Approximate values: calculated results with some random noise added.

We report the approximate DFT (r2SCAN) ΔE$_{seg}$ (bulk Si → interface) for Cu_i at the Ge/Si(110) heterointerface (1.59×10¹⁴ per cm²) (remark: another sort of site lies lower) as about 0.0 eV.
As for GaAs on Ge(110) with Mg incorporated on Ge sites at the interface (1.46×10¹⁴ per cm²), the ΔE$_{seg}$ (bulk Ge → interface) with approximate DFT (r2SCAN) comes out at about -0.43 eV.
With exchange and correlation described by approximate DFT (r2SCAN), the ΔE$_{seg}$ (bulk Si → interface) for Te replacing Ge or Si at the interface between Ge and the Si(110) substrate (1.59×10¹⁴ per cm²) is about -0.09 eV.
For reference, the approximate DFT (r2SCAN) ΔE$_{seg}$ (bulk Ge → interface) for C replacing Ge or Si at the interface between Ge and the Si(110) substrate (0.8×10¹⁴ per cm²) is -0.34 eV.
In the case of an interfacial Zn impurity occupying the Al, Ga or In site in the In$_{0.5}$Al$_{0.5}$P-on-In$_{0.5}$Ga$_{0.5}$P(001) heterostructure (0.78×10¹⁴ per cm²), the interfacial segregation energy relative to bulk In$_{0.5}$Al$_{0.5}$P from approximate DFT (r2SCAN) is about -0.2 eV.
Turning to an interfacial Si impurity occupying the Al, Ga or In site in the In$_{0.5}$Al$_{0.5}$P-on-In$_{0.5}$Ga$_{0.5}$P(001) heterostructure (1.55×10¹⁴ per cm²), the approximate hybrid DFT (HSE06) interfacial segregation energy relative to bulk In$_{0.5}$Ga$_{0.5}$P amounts to 0.0 eV.
The short answer is that the approximate DFT (r2SCAN) interfacial segregation energy relative to bulk Al$_{0.5}$Ga$_{0.5}$As for Ge in place of Al or Ga at the interface of Al0.5Ga0.5As on GaAs(001) (0.78×10¹⁴ per cm²) is about 0.03 eV.
For reference, the approximate hybrid DFT (HSE06) interfacial segregation energy relative to bulk Al$_{0.25}$Ga$_{0.75}$N for substitutional Fe on the Al or Ga site at the Al$_{0.25}$Ga$_{0.75}$N/GaN(0001) heterointerface (2.85×10¹⁴ per cm²) is 0.0 eV.
Density functional theory with approximate DFT (r2SCAN) puts the ΔE$_{seg}$ (bulk Si → interface) for the Si/Si$_{0.75}$Ge$_{0.25}$(001) heterostructure with N replacing an interfacial Ge or Si atom (1.66×10¹⁴ per cm²) (remark: another sort of site lies lower; the alloy is an ordered stand-in; a nearly equal site gives another shift) at about 0.0 eV.
Note that the approximate DFT (r2SCAN) interfacial segregation energy relative to bulk GaAs for O in place of As at the interface of Al0.25Ga0.75As on GaAs(001) (1.56×10¹⁴ per cm²) is -0.57 eV.
Note that the approximate hybrid DFT (HSE06) interfacial segregation energy relative to bulk AlAs for Mn in place of Al or Ga at the interface of AlAs on GaAs(001) (1.56×10¹⁴ per cm²) is -0.1 eV.
With the approximate DFT (r2SCAN) functional, the ΔE$_{seg}$ (bulk Si → interface) for Zn replacing Ge or Si at the interface between Ge and the Si(110) substrate (1.59×10¹⁴ per cm²) works out to about -0.88 eV.
The interfacial segregation energy relative to bulk GaAs obtained with approximate DFT (r2SCAN) for substitutional Si on the Ga or In site at the In$_{0.25}$Ga$_{0.75}$As/GaAs(001) heterointerface (1.56×10¹⁴ per cm²) is about -0.1 eV.
Approximate DFT (r2SCAN) puts the interfacial segregation energy relative to bulk InP for substitutional Te on the As or P site at the In$_{0.5}$Al$_{0.5}$As/InP(001) heterointerface (1.43×10¹⁴ per cm²) at 0.03 eV.
Here the interfacial segregation energy relative to bulk Al$_{0.25}$Ga$_{0.75}$As for substitutional Bi on the As site at the Al$_{0.25}$Ga$_{0.75}$As/GaAs(001) interface (1.56×10¹⁴ per cm²) is given by approximate hybrid DFT (HSE06) as -0.09 eV.
We report the approximate DFT (r2SCAN) ΔE$_{seg}$ (bulk Ge → interface) for Br in an interfacial interstitial site of the Si$_{0.5}$Ge$_{0.5}$/Ge(001) heterostructure (0.78×10¹⁴ per cm²) (remark: the alloy is an ordered stand-in) as -0.1 eV.
The approximate hybrid DFT (HSE06) result for the interfacial segregation energy relative to bulk GaN of Sb in place of N at the interface of In0.25Ga0.75N on GaN(0001) (2.85×10¹⁴ per cm²) is about -0.6 eV.
What does approximate DFT (r2SCAN) give for the interfacial segregation energy relative to bulk GaN of substitutional Cd on the Al or Ga site at the AlN/GaN(0001) heterointerface (2.85×10¹⁴ per cm²)? about -0.1 eV.
